Machine-learning estimates, not calculations

| Crystal | Method | Remark | Work of separation [J/m2] |
|---|---|---|---|
| hexagonal Cr2AlC (0001) on full-Heusler Co2FeAl (110) | estimated r²SCAN+rVV10 | - | 5.26 |
| orthorhombic TiSi (210) on tetragonal K2PdCl4 (001) | estimated r²SCAN+rVV10 | this method failed a lab check: work of separation | 0.97 |
| orthorhombic Ir2Si (001) on orthorhombic ZrGe2 (001) | estimated r²SCAN+rVV10 | - | 3.36 |
| hexagonal Cd (10-11) on monoclinic TaSb2 (001) | estimated r²SCAN+rVV10 | - | 1.93 |
| cubic ScS (100) on SiC (110) [F-43m] | estimated r²SCAN+rVV10 | this method failed a lab check: work of separation | 1.84 |
| Cmcm YGe(001) on Pm-3n Nb3Pt(110) | estimated r²SCAN+rVV10 | - | 2.99 |
| Al (111)/YTaO4 (−111) interface | estimated r²SCAN+rVV10 | this method failed a lab check: a work of adhesion's change between two substrates | 0.9 |
| face-centered cubic Pt (110) on α-Li2O (111) | estimated r²SCAN+rVV10 | this method failed a lab check: work of separation | 1.47 |
| CrSi2-type NbGe2 (0001) on face-centered cubic Pt (111) | estimated r²SCAN+rVV10 | - | 4.52 |
| NaCl-type TmN (100) on tetragonal AgInSe2 (110) | estimated r²SCAN+rVV10 | - | 0.61 |
| orthorhombic SrZnO2 (101) on orthorhombic Ba2ZnAs2 (010) | estimated r²SCAN+rVV10 | - | 0.87 |
| Fddd Ag2SO4(011) on Fd-3m Gd2Ti2O7(110) | estimated r²SCAN+rVV10 | - | 0.97 |
| Pnma SrNbO3(100) on Fd-3m Si(100) | estimated r²SCAN+rVV10 | this method failed a lab check: work of separation | 2.6 |
| tetragonal MnIr (110) on orthorhombic Zr3AlN (001) | estimated r²SCAN+rVV10 | - | 3.91 |
| Pca21 ZrO2(110) on R-3c NdAlO3(11-20) | estimated r²SCAN+rVV10 | - | 2.42 |
| P6/mmm CoSn(10-10) on Im-3m Cr(110) | estimated r²SCAN+rVV10 | - | 3.36 |